Surrogate-model predictions

Within ML-predicted HSE06, a Si_O substitution paired with a Cu atom at an interstitial site in alpha-quartz GeO2 is found to have a binding energy of the neutral pair of 3.15 eV.
The Pt interstitial carrying total charge 0 in tetragonal ZrO2 was studied in estimated r2SCAN, where its long-range migration barrier equals 1.32 eV.
Within estimated HSE06, the first-neighbour pair formed by Sr substituting for Hf and one B atom in place of a host Hf atom in ferroelectric orthorhombic HfO2 is found to have a fixed-charge binding energy (q = 0) of 1.86 eV.
The first-neighbour pair formed by a single La atom replacing Hf and one Fe atom in place of a host Zr atom in HfZrO4 [Pc] (an ordered alloy) was studied in surrogate HSE06, where its complex binding energy with E_F at mid-gap equals 0.07 eV.
F at a Si site next to the Si vacancy in 4H-SiC was studied in surrogate HSE06 (remark: shallow levels aren't counted), where its energy of the -1/-2 transition below the conduction band bottom equals 0.66 eV.
As in place of one Si atom next to Be on the Si site in alpha-quartz SiO2 [P3221] was studied in estimated HSE06 (remark: shallow levels aren't counted), where its E(+1/0) − E_VBM equals 1.06 eV.
Within estimated HSE06, Cl substituting for Ge next to the Mo_Ge substitutional defect in diamond-cubic Ge (remark: shallow levels aren't counted) is found to have a 0/-1 thermodynamic level below the CBM of 0.01 eV.
Within ML-HSE06, substitutional S on the Si site with a single Mn interstitial as its nearest neighbour in Si-I is found to have a binding energy of the +2 complex of 0.78 eV.
Within ML-estimated HSE06, Se on As's site next to interstitial Mn in zinc-blende GaAs [F-43m] is found to have a binding energy of the neutral pair of 0.2 eV.
Within surrogate HSE06, a copper atom at an interstitial site next to interstitial copper in sapphire (Al2O3) is found to have a binding energy with pair and constituents neutral of 2.69 eV.
Within ML-predicted HSE06, a complex of K at an In site and O in place of one P atom in zinc-blende InP is found to have a binding energy of the -1 complex of 1.92 eV.
Substitutional Zr on the Si sublattice beside a B atom occupying a Si site in orthorhombic Si2N2O was studied in ML-estimated HSE06, where its binding energy of the complex formed via B_Si(-1) + Zr_Si(0) → B_Si–Zr_Si(-1) equals 0.37 eV.
Within estimated r2SCAN, diffusing Si interstitials with charge +4 in Cu2O [Pn-3m] (cuprite) is found to have a hopping barrier for long-range diffusion of 1.12 eV.
Within ML-predicted HSE06, the Na_B-P_N pair in h-BN (remark: shallow levels aren't counted) is found to have a transition level above valence band (+2/+1) of 1.7 eV.
P on Ga's site next to interstitial N in wurtzite GaN was studied in ML-HSE06, where its pair binding energy at total charge -1 equals 2.53 eV.
Substitutional Li on the In site paired with the Ca-on-In substitution at nearest-neighbour distance in c-In2O3 was studied in surrogate HSE06, where its binding energy associated with Ca_In(-1) + Li_In(-1) → Ca_In–Li_In(-2) equals 0.06 eV.
Within ML-HSE06, a complex of one Mg atom in place of a host Sn atom and Cu at a site normally held by Sn at nearest-neighbour separation in rutile SnO2 [P42/mnm] (remark: shallow levels aren't counted) is found to have a ε(+1/0) referenced to the valence band edge of 0.42 eV.
Within estimated r2SCAN, Li on Co moving with a neighbouring V_Co in Co [P63/mmc] (hcp) is found to have a diffusion barrier of 0.85 eV.
Ta replacing an Al atom paired with substitutional Zr on the Al sublattice in wurtzite AlN was studied in estimated HSE06, where its binding energy (attraction positive) for Ta_Al(0) + Zr_Al(-1) → Ta_Al–Zr_Al(-1) equals 1.57 eV.
Within surrogate r2SCAN, the Ga_Si–V_Si complex in NiSi2 [Fm-3m] (fluorite-type) is found to have a hopping barrier for long-range diffusion of 1.77 eV.
Within ML-estimated HSE06, substitutional Ba on the Ga site immediately neighbouring Cd at a site normally held by Ga in beta-Ga2O3 [C2/m] is found to have a binding energy (positive if they attract) (between neutral defects) of 0.74 eV.
As on O's site next to C on Mg's site in rock-salt MgO was studied in ML-HSE06, where its stabilization energy of the pair in As_O(0) + C_Mg(+2) → As_O–C_Mg(+2) equals 2.44 eV.
Within ML-estimated HSE06, the Li_Si substitutional defect paired with Hf substituting for Si at nearest-neighbour distance in β-Si3N4 [P63/m] is found to have a binding energy (positive if they attract) (Hf_Si(0) + Li_Si(-3) → Hf_Si–Li_Si(-3)) of 0.45 eV.
Within surrogate r2SCAN, interstitially diffusing As, q = +1 in ZnSe [F-43m] (zinc-blende) is found to have a hopping barrier for long-range diffusion of 0.61 eV.
C on O's site next to interstitial Cu in ceria (CeO2) was studied in ML-HSE06 (remark: shallow levels aren't counted), where its ε(+5/+3) − E_V equals 2.1 eV.
The Si-on-S substitution directly beside Ga at a site normally held by S in 2H-MoS2 [P63/mmc] was studied in ML-estimated HSE06, where its binding energy (attraction positive) for Ga_S(0) + Si_S(0) → Ga_S–Si_S(0) equals 0.96 eV.
Within ML-HSE06, a B atom occupying a Zn site next to interstitial H in wurtzite ZnO [P63mc] is found to have a fixed-charge binding energy (q = 0) of 0.08 eV.
Within estimated HSE06, the As_Te-Sn_Cd pair in zinc-blende CdTe [F-43m] (remark: shallow levels aren't counted) is found to have a (+1/-1) level measured from the valence band maximum of 1.23 eV.
Within ML-predicted HSE06, aluminum on the silicon site next to manganese replacing a silicon atom in hafnon, HfSiO4 (remark: shallow levels aren't counted) is found to have a 0/-1 level relative to the VBM of 2.19 eV.
Within ML-predicted HSE06, Si on In's site next to interstitial Li in In0.5Ga0.5As, with In and Ga in alternate (001) planes (the real alloy is mostly random) is found to have a binding energy of the pair in charge state +2 of -0.4 eV.
Within ML-estimated HSE06, substitutional As on the Sn site with the Sb_Sn substitutional defect as its nearest neighbour in litharge-type SnO (remark: shallow levels aren't counted) is found to have a depth of the +2/0 level below the CBM of 0.37 eV.